ML-r²SCAN predicts that a (0001)-oriented surface of K₄MgBi₂ (R3̄m) has an ionization potential of 2.80 eV.
ML-r2SCAN+U gives the (0001) surface of BiSbO3 (R-3) an ionization potential of 5.14 eV.